Estimates, from a fitted model

Columns: ML-estimated linear thermal expansion coefficient [ppm/K]; ML-estimated Debye temperature θ_D [kelvins]; ML-estimated bulk modulus [GPa]; ML-estimated thermal conductivity [W/(m K)]; ML-estimated hardness [HV]
Ba3Pd0.97Mg0.03As0.89 = 21.5, 135, 26.2, 0.47, 169
SrNaF6 = 29.1, 256, 26.6, 1.3, 123
NiSr2BN3 = 13.0, 345, 85, 4.2, 647
YbAl2.4C9.6 = 8.0, 456, 95, 14, 1121
Mg0.97Pb0.03 = 24.9, 361, 35.8, 68, 81
In0.9Al0.1N = 4.5, 407, 137, 26, 870
NI3 = 40.2, 102, 8.4, 1.1, 70
InP2Ir = 8.1, 300, 135, 11, 755
K0.8Na2BH0.2O3 = 23.0, 412, 50.0, 1.5, 278
SrAuCrF12 = 22.8, 199, 22.8, 1.0, 186
Er4Cs6Si3Br30 = 35.0, 117, 11.7, 0.33, 76
Ge0.7Sn0.3 = 6.5, 290, 65, 7.8, 481
LaCr0.8Mg0.2O3 = 8.8, 516, 177, 3.4, 1199
Zn2Si = 13.6, 413, 77, 9, 610
SrTi2Mn2SiGe = 12.8, 369, 88, 3.2, 751
Mg0.8Pb0.2 = 24.3, 231, 37.8, 27, 147
ScHS2 = 12.8, 317, 34.5, 4.7, 277
IrCoO4 = 7.2, 441, 213, 13, 1085
SnFeS3 = 12.7, 268, 43.9, 2.5, 258
NbCa3Si9B36 = 5.3, 930, 156, 17, 2341
Mn3N = 15.7, 484, 149, 12, 950
FeGeN2 = 7.1, 559, 184, 20, 1093
PdCo3Sr5C3F9 = 16.4, 323, 69, 1.3, 418
BiZr2LiO6 = 8.9, 425, 117, 1.8, 700